Machine-learning estimates for real and hypothetical materials (not calculations).

According to ML-HSE06, Be<sub>2</sub>GeN<sub>4</sub>Pb (Pmn2<sub>1</sub>) has a predicted E<sub>g</sub> (direct) of 2.3 eV. At the ML-r2SCANh level, AgBiO2 (Pna21) shows a predicted E<sub>g</sub> (direct) of 3.0 eV. At the ML-r2SCAN+rVV10 level, BaCdS<sub>2</sub> (Pmn2<sub>1</sub>) shows a predicted E<sub>g</sub> (direct) of 2.0 eV. According to ML-HSE06, LaP<sub>3</sub>O<sub>9</sub>·3H<sub>2</sub>O (P-6) has a predicted E<sub>g</sub> (direct) of 7.5 eV. According to ML-HSE06, C<sub>8</sub>H<sub>3</sub>BrSe<sub>3</sub> (P2<sub>1</sub>/c) has a predicted E<sub>g</sub> (direct) of 3.0 eV. At the ML-r²SCAN level, CaSc4H2S2O10 (C2) shows a predicted E<sub>g</sub> (direct) of 3.6 eV. At the ML-r2SCAN+U level, BaCoO<sub>5</sub>Te (C2/c) shows a predicted E<sub>g</sub> (direct) of 1.8 eV. At the ML-HSE06 level, BiNa<sub>2</sub>Te<sub>4</sub>Y (P2/m) shows a predicted E<sub>g</sub> (direct) of 2.1 eV. At the ML-r²SCAN level, Fr<sub>2</sub>O<sub>2</sub>Pd (Immm) shows a predicted E<sub>g</sub> (direct) of 1.7 eV. At the ML-HSE06 level, YAgZn2Se4 (P2/m) shows a predicted E<sub>g</sub> (direct) of 1.6 eV. At the ML-r²SCAN level, AlBaH<sub>6</sub>K (Pnma) shows a predicted E<sub>g</sub> (direct) of 3.4 eV. According to ML-r²SCAN, Zn2GaAsO6 (R3) has a predicted E<sub>g</sub> (direct) of 2.5 eV. At the ML-r2SCAN+rVV10 level, C6H8Cl2N4 (C2/c) shows a predicted E<sub>g</sub> (direct) of 3.6 eV. According to ML-GW (G0W0 from r2SCAN), AgGaO2 (R-3m) has a predicted E<sub>g</sub> (direct) of 3.5 eV. According to ML-HSE06, Co<sub>2</sub>GeO<sub>5</sub> (P-1) has a predicted E<sub>g</sub> (direct) of 3.1 eV. At the ML-HSE06 level, Zn4S3Cl2 (Pmn21) shows a predicted E<sub>g</sub> (direct) of 3.8 eV.